Estimates for ideal, clean interfaces

1. Cs2PtC2(11-20)/zinc-blende BN(100) stack: ML-predicted r²SCAN+rVV10 interfacial work of separation 1.28 J/m2
2. Sc2Si2O7(010)/TeO2(100) stack: ML-predicted r²SCAN+rVV10 interfacial work of separation 0.99 J/m2
3. SrTl(110)/body-centered cubic W(100) stack: ML-predicted r²SCAN+rVV10 interfacial work of separation 2.39 J/m2
4. P63/mmc Ti(0001) on Pm-3m NdZn(100): ML-predicted r²SCAN+rVV10 interfacial work of separation 3.14 J/m2
5. PdSb2(100)/Bi(01-12) stack: ML-predicted r²SCAN+rVV10 interfacial work of separation 0.97 J/m2
6. NiMnSb(111)/Ge(111) stack: ML-predicted r²SCAN+rVV10 (remark: this method failed a lab check: work of separation) interfacial work of separation 2.78 J/m2
7. CdZnTe2(001) [zincblende (100)]/CuSbS2(001) stack: ML-predicted r²SCAN+rVV10 interfacial work of separation 0.48 J/m2
8. AuBr(001)/InGaP2(112) [zincblende (110)] stack: ML-predicted r²SCAN+rVV10 interfacial work of separation 0.24 J/m2